| crystal | theory | remark | electron Schottky barrier [eV] |
|---|---|---|---|
| Fm-3m Al(111) on P21/c La2SiO5(10-1) | ML-r2SCAN+rVV10 with HSE06 band edges | this method failed a lab check | 2.05 |
| SiO<sub>2</sub>(10-10) (P3<sub>2</sub>21) with a Mg(0001) (P6<sub>3</sub>/mmc) overlayer | ML-r2SCAN+rVV10 with HSE06 band edges | this method failed a lab check | 2.65 |